These calculated values have been blurred a little, so none is exact

[approximate HSE06] ZrSiO4 in I41/amd, vacancy of O next to a vacancy of O: -2/-3 ionization level above the VBM = 6.37 eV
[approximate HSE06] zinc-blende GaP in F-43m, 1NN complex of one O atom in place of a host P atom with Cd on the Ga sublattice: transition level above valence band (0/-2) = 1.74 eV
[approximate HSE06] β-Ga2O3, F_O-V_Ga pair: transition level above valence band (+1/0) = 1.29 eV
[approximate HSE06] α-Al2O3 in R-3c, Hf on Al's site next to N on O's site: transition level above valence band (+2/+1) = 1.14 eV
[approximate HSE06] Si-I, P on the Si sublattice immediately neighbouring C at an interstitial site: ε(+1/0) referenced to the valence band edge = 0.54 eV
[approximate HSE06] crystalline InGaZnO4, with Ga and Zn ordered in rows, nearest-neighbor pair of a F atom at an interstitial site and a N atom occupying an O site (remark: N_O–F_i(0) can rearrange into a lower defect; the host may rearrange around N_O–F_i(0); N_O–F_i can rearrange into a lower defect): ε(0/-1) − E_V = 2.9 eV
[approximate HSE06] beta-SiC, nearest-neighbor pair of C at a Si site and an Al atom occupying a Si site: thermodynamic charge transition level (+1/0) from the valence band = -0.15 eV
[approximate HSE06] α-quartz SiO2, nearest-neighbour pair of the V_Si defect and C substituting for Si (remark: C_Si–v_Si(0) may not be converged; the host may rearrange around C_Si–v_Si(-1); C_Si–v_Si can rearrange into a lower defect): E(0/-1) − E_VBM = 3.8 eV
[approximate HSE06] β-Si3N4, interstitial H next to interstitial H: 0/-2 thermodynamic level (from VBM) = 5.08 eV
[approximate HSE06] zinc-blende ZnSe in F-43m, H_i defect and a vacant Se site on neighbouring sites: transition level above valence band (+1/-1) = 1.81 eV
[approximate HSE06] monoclinic ZrO2 in P21/c, extra, interstitial H atom: thermodynamic charge transition level (+1/-1) from the valence band = 3.55 eV
[approximate HSE06] cubic GaAs, As substituting for Ga paired with a single In atom replacing Ga at nearest-neighbour distance: thermodynamic charge transition level (+2/+1) from the valence band = 0.96 eV